Surrogate-model predictions for known or invented materials.

Within ML-r²SCAN, the (0001) surface of Sc2Ga (P63/mmc) is found to have a γ_surf of 1.38 J/m².

Within ML-HSE06+D3, Ca5Sn5Se6S9 (P21) is found to have an estimated band gap of 2.21 eV.

Paired Ag-on-Ca and Ca-on-Ag antisites in AgCaP₃O₉ (P2₁2₁2₁) (charge: 0) was studied in ML-r²SCAN, where its site-exchange energy for two neighboring atoms equals 0.54 eV.

Ir₂RhPt₃ (Cmmm) was studied in ML-r²SCAN, where its intraband plasma frequency equals 7.13 eV.

Within ML-RPBE, a (111)-oriented surface of Cr₁₆SiB₁₅ (Amm2) is found to have an E_ads of OH (RPBE) of -0.58 eV.

the YIr/ZnO(0001̄) metal-semiconductor junction was studied in ML-r2SCAN with HSE06 band edges (remark: this method failed a lab check), where its electron Schottky barrier equals 0.05 eV.

Within ML-r2SCAN with HSE06 band edges, the PtGa₂/O-terminated diamond(111) metal-semiconductor junction (remark: this method failed a lab check) is found to have an electron Schottky barrier of 4.33 eV.

Mg on the Y site in YOF (P4/nmm) was studied in an ML model of the study of a defect (r2SCAN, against HSE06's band edges, with one trapped carrier's self-interaction removed) (remark: further charges may be stable), where its ΔE_f of the defect at midgap under optimal growth conditions for its formation equals 0.26 eV.

The Os self-interstitial in OsRb₂Cl₆ (Fm3̄m) was studied in ML-HSE (remark: further charges may be stable), where its (-/0) level relative to the valence band maximum equals 2.02 eV.

Within ML-r²SCAN, TcSrSbO₆ (P312) is found to have a shear modulus of elasticity of 38.5 GPa.

A (011)-oriented surface of Pd₂Sr₃O₇ (Pban) (from the bulk band edges) was studied in ML-HSE, where its IP equals 5.15 eV.

Within ML-r2SCAN+rVV10, a (111)-oriented surface of InLa₃O (Pm3̄m) is found to have an electron work function of 3.33 eV.

MnZrSe3 (C2/m) was studied in ML-HSEsol, where its electronic contribution to the dielectric constant equals 9.6.

Mn4Co3Si3O12Se (P-43n) was studied in ML-r²SCAN, where its CBM effective mass equals 0.56 m_e.

Within ML-HSE, Bi₂N₃ (Cm) is found to have an estimated band gap of 0.36 eV.

Rh₄Ni₁₅Co₅Fe₁₆ (F4̄3m) was studied in ML-r²SCAN, where its bulk modulus equals 202 GPa.

Within ML-r²SCAN, Cu₃Ca₂O₄Cl₂ (I4/mmm) is found to have an estimated band gap of 0.21 eV.

Within ML-r2SCAN with HSE06 band edges, the NiAl/AlGaN₂(0001) metal-semiconductor junction (remark: this method failed a lab check) is found to have an electron Schottky barrier of 1.73 eV.

non-crystalline (Al₂O₃)₀.₃₂₁(SiO₂)₀.₃₀₇(La₂O₃)₀.₁₃₉(ZrO₂)₀.₂₃₄ was studied in ML-r2SCAN with HSE06's shift (remark: a learned potential made the glass; this method failed a lab check), where its estimated optical band gap (Tauc) equals 5.85 eV.

Within ML-HSE, La₂ZnGeN₄ (Imm2) is found to have an estimated band gap of 2.02 eV.

SnK₂S₃ (Cmce) was studied in ML-r2SCAN+rVV10, where its bulk modulus equals 22.8 GPa.

Within ML-r2SCAN+rVV10 with HSE06 band edges, CuAu(101) on top of Nb₂O₅(111) is found to have an electron Schottky barrier of 0.66 eV.

Within ML-r²SCAN, a single copper impurity atom in face-centered cubic Au is found to have a heat of solution with respect to the pure elemental solute of 0.02 eV.

Within ML-r2SCAN+rVV10, non-crystalline Bi₂O₃–SiO₂–Nb₂O₅ (67.3 mol% Bi₂O₃, 23 mol% SiO₂, 9.7 mol% Nb₂O₅) (remark: a learned potential made the glass) is found to have a mass density of 7.50 g/cc.

Within ML-r²SCAN, TlPd3Cd (C2/c) is found to have a formation enthalpy of -0.29 eV atom⁻¹.

Within ML-r2SCAN+U, CaCuF₄ (Pc) is found to have a shear modulus of elasticity of 32.0 GPa.

A neutral Se vacancy in AgSe (C2/m) (Se-rich) was studied in ML-r²SCAN, where its energy of formation equals 0.90 eV.

Rb₂BeZn (I4̄2d) was studied in ML-HSE, where its electronic contribution to the dielectric constant equals 5.66.

Within ML-r2SCAN and r2SCAN+rVV10, HgCd₈TeS₈ (Pmm2) is found to have a static dielectric constant κ of 10.3.

BaGe6 on Si(110), with segregated Bi was studied in ML-r²SCAN, where its specific interfacial energy equals 0.46 J/m².

monolayer ZrS3 on TiC(100) was studied in ML-r2SCAN+rVV10 with HSE06 band edges (remark: this method failed a lab check), where its electron Schottky barrier equals 0.10 eV.

A (012)-oriented surface of CoNb₅Ta₆ (Immm) was studied in ML-GGA-PBEsol, where its γ_surf equals 2.76 J/m².